ML-HSE gives MoO(PF6)F3 (space group #14) an estimated band gap of 5.29 eV.
ML-HSE predicts that yttrium disulfide (space group #14) has an estimated band gap of 1.07 eV.
ML-HSE predicts that CsRu(SO4)2 (space group R-3) has an estimated band gap of 2.44 eV.
ML-HSE gives AgZnBSe3 (space group #176) an estimated band gap of 2.23 eV.
ML-HSE gives FrTl5Br6 (space group C2/m) an estimated band gap of 3.34 eV.
ML-HSE predicts that the rubidium bismuth copper fluoride Rb2BiCu3F11 (space group #8) has an estimated band gap of 4.44 eV.
an ML model of an optimally tuned hybrid with spin-orbit coupling predicts that Rb6Th3Ti2W9O40 (space group #9) has an estimated band gap of 5.52 eV.
ML-G0W0 with spin-orbit coupling predicts that Ba2Te3O (space group #51) has an estimated band gap of 1.03 eV.
ML-HSE gives CdAsPb5Se6Cl3 (space group P1) an estimated band gap of 1.81 eV.
ML-HSE predicts that Rb2In2SbPI (space group #139) has an estimated band gap of 0.00 eV.
ML-HSE gives Ba4NiReO8 (space group P-4m2) an estimated band gap of 1.11 eV.
ML-HSE gives MgCd7Si8N16 (space group #1) an estimated band gap of 3.02 eV.
ML-HSE predicts that C6H4N2O5 (space group #19) has an estimated band gap of 3.45 eV.
ML-HSEsol predicts that Cs16Se7S16F (space group #6) has an estimated band gap of 1.38 eV.
ML-DD-RSH-CAM with spin-orbit coupling gives the strontium scandium arsenide Sr3ScAs3 (space group #62) an estimated band gap of 1.94 eV.
ML-HSE gives Zn3SeS2 (space group #44) an estimated band gap of 2.94 eV.